ML-DFT-r2SCAN predicts that SrCo2Ge2 (110) (space group I4/mmm) has a work function of 3.5 eV.